| Formula | Symmetry | System | Theory | Remark | Result |
|---|---|---|---|---|---|
| Cs2La2As2O7 | Imm2 | - | ML-r²SCAN | - | electron effective mass m* 1.4 m₀ |
| In2ONF | Ibca | interstitial F | ML-r2SCAN with HSE06 band edges | further charges may be stable | (0/-1) CTL above the VBM 0.8 eV |
| Ba2MgAu3Bi4 | P-4m2 | - | ML-r2SCAN+rVV10 | - | estimated bandgap energy 0.0 eV |
| barite-type SrBeF4 | - | - | ML-r²SCAN | - | ε∞ 2.1 |
| Ca3B2N4 | C2/m | B vacancy, in the growth that favours it most | ML-r2SCAN with HSE06 band edges | further charges may be stable | defect formation energy E^f for a mid-gap Fermi level 1.9 eV |
| LiAl3As2Se2 | C2 | - | ML-HSE | - | estimated bandgap energy 2.7 eV |
| FeCo2P2Ru | I-4 | - | ML-r²SCAN | - | unscreened plasma frequency 2.1 eV |
| P63mc MgTe(11-20) on R-3m Sb2Te2Se(0001) | - | - | ML-r2SCAN+rVV10 with HSE06 band edges | - | valence band step from Sb2Te2Se to MgTe -1.0 eV |